Neural-network predictions for real and hypothetical materials (not calculations).

[ML-DFT-r2SCAN] paulmooreite (Pb2As2O5), for T = 300 K: lattice thermal diffusivity αL = 0.49 mm²/s